The following values are all machine-learning estimates of the named functional's results, rather than calculations or measurements. Some random noise has been added.

For a system consisting of a single Mg atom replacing Si where Ni3Ge meets Si(001) (remark: an idealized interface), the ML-predicted r2SCAN segregation energy (negative when the best interface site is more stable than a site inside the semiconductor) is -3.45 eV.
For substitutional Sb on the Ge site at the boundary between Ge(001) and a film of amorphous Al0.8Y0.2O1.5 (remark: an idealized interface; a learned potential made the glass), the ML-predicted r2SCAN minimum segregation energy (interface minus semiconductor interior, at the most favourable site) is 0.0 eV.
For a system consisting of the YB12/Si(110) interface with an extra Ta atom between lattice sites (remark: an idealized interface), the ML-predicted r2SCAN dopant segregation energy is -2.1 eV.
Note on a single Sn atom replacing Si at the junction of BaGe6 (relaxed from COD 4341768) and Si(001) (remark: an idealized interface): best-site segregation energy (interface minus semiconductor interior) with ML-predicted r2SCAN is about -1.10 eV.
The ML-predicted r2SCAN data give the segregation energy (dopant energy at the best interface site minus that inside the semiconductor) for the Ta interstitial at the Ta2B/Si(001) interface (remark: an idealized interface) as -2.6 eV.
